crystal  symmetry  system  theory  remark  result
cesium potassium erbium chloride (Cs2KErCl6)  Fm-3m  point defect Cl_i, under the most favorable growth conditions for the defect  ML-r2SCAN+rVV10 with HSE06 band edges  further charges may be stable  formation energy with Fermi level in mid gap 0.41 eV
amorphous As65Ga3Se16S16  -  -  an ML model of a learned potential  -  density 4.15 g/cm³
C16H17IO3  I-4m2  -  ML-HSE  -  predicted band gap 4.48 eV
lanthanum palladium antimonide (LaPdSb3)  I4mm  -  ML-r²SCAN  -  plasma frequency 4.21 eV
amorphous Nb70La22Ni8 oxide  -  -  ML-r2SCAN+rVV10  a learned potential made the glass  Young's modulus 74 GPa
amorphous germanium-tellurium-sulfur (20 at.% Ge, 74 at.% Te and 6 at.% S)  -  -  an ML model of a learned potential  -  density 5.23 g/cm³
Cd (10-10) contact to 1L-h-BN  -  -  ML-r2SCAN+rVV10  -  unrelaxed work of separation 0.31 J/m²
amorphous Ta86La10Hf4 oxide  -  -  ML-r2SCAN with HSE06's shift  a learned potential made the glass; this method failed a lab check  predicted Tauc gap 4.71 eV
FeBO3  P1  -  ML-r2SCAN+U  without LO-TO splitting  highest zone-center phonon frequency 1326 cm-1
SrZr0.75Sn0.25O3/Sr0.5Ca0.5ZrO3 heterojunction on BaZr0.75Hf0.25O3(001)  -  -  an ML model of a dielectric-dependent hybrid with spin–orbit coupling  this method failed a lab check  electron barrier from the first layer into the second -0.21 eV
amorphous Al61Si39 oxynitride with 13% N  -  -  ML-r²SCAN  a learned potential made the glass  static dielectric constant 7.19
Mn5O2N5(101) slab  C2/m  -  ML-RPBE  -  adsorption energy of H by RPBE -0.67 eV
Ag4Ga2CdSrSe7(110) slab  I-42d  -  ML-r²SCAN  -  ionization energy 5.56 eV
amorphous germanium-arsenic-tellurium (11 at.% Ge, 24 at.% As and 65 at.% Te)  -  -  an ML model of a learned potential  -  density 5.34 g/cm³
ZnSiAsP  I212121  -  ML-G0W0 with spin-orbit coupling  -  predicted band gap 1.91 eV
InAs/Hg0.1875Zn0.5625Cd0.125Mg0.125Se on InP(001)  -  -  ML-HSE06 with spin–orbit coupling  this method failed a lab check  hole barrier from the first layer into the second 0.88 eV